Rough figures, taken from calculations and perturbed at random.

What does approximate HSE06 give for the pairing energy (energy cost of separating the pair) for Fermi level at the host's own trapped hole's level of the (La$_{Zr}$–Ta$_{Zr}$) defect complex in monoclinic ZrO$_2$ (remark: the host may rearrange around La_Zr–Ta_Zr(+2); the host may rearrange around La_Zr(+2))? 0.20 eV.
Approximate r²SCAN pairing energy (energy cost of separating the pair) for (Zn$_{Al}$–Zn$_{Al}$)$^{×}$ from Zn$_{Al}^{×}$ + Zn$_{Al}^{×}$ for Zn on Al's site next to Zn on Al's site in wurtzite AlN (P63mc): about 0.52 eV.
The approximate PBE0 value of the pairing energy (energy cost of separating the pair) for (O$_{N}$–V$_{N}$)′′′ from O$_{N}$′ + V$_{N}$′′ for O on N's site next to a vacancy of N in β-Si3N4 (P63/m) (remark: the host may rearrange around O_N–v_N(-3); the host may rearrange around O_N(-1)) is 0.81 eV.
As for the (La$_{Zr}$–Sr$_{Hf}$) defect complex in ordered Hf$_{0.5}$Zr$_{0.5}$O$_2$ (Pc, ordered alloy), the pairing energy (energy cost of separating the pair) for (La$_{Zr}$–Sr$_{Hf}$)$^{×}$ from La$_{Zr}^{×}$ + Sr$_{Hf}^{×}$ with approximate PBE0 comes out at about 0.44 eV.
Using approximate HSE06, we find that the pairing energy (energy cost of separating the pair) for Fermi level at the conduction band minimum for the (Li$_{Zn}$–Li$_{i}$) defect complex in wurtzite ZnO (P6$_3$mc) (remark: Li_Zn probably holds its hole too weakly here) is 0.91 eV.
The approximate HSE06 result for the pairing energy (energy cost of separating the pair) for Fermi level at the host's own trapped hole's level of the (V$_{O}$–V$_{O}$) defect complex in alpha-quartz GeO$_2$ (P3$_1$21) (remark: v_O–v_O(+4) may not be converged) is about 0.5 eV.
Evaluating the pairing energy (energy cost of separating the pair) for (Ge$_{Si}$–S$_{C}$)$^{×}$ from Ge$_{Si}^{×}$ + S$_{C}^{×}$ for Ge on Si's site next to S on C's site in 4H-SiC (P63mc) with approximate r²SCAN gives 0.03 eV.
Modelling Mg on B's site next to a vacancy of N in BN (F-43m) (remark: v_N can rearrange into a lower defect) with approximate r²SCAN, one finds that the pairing energy (energy cost of separating the pair) for (Mg$_{B}$–V$_{N}$)$^{•}$ from Mg$_{B}$′ + V$_{N}^{••}$ is about 3.81 eV.
For Ga on Cd's site next to interstitial H in zinc-blende CdTe (F-43m), the approximate r²SCAN pairing energy (energy cost of separating the pair) for (Ga$_{Cd}$–H$_{i}$)$^{••}$ from Ga$_{Cd}^{•}$ + H$_{i}^{•}$ is about -0.3 eV.
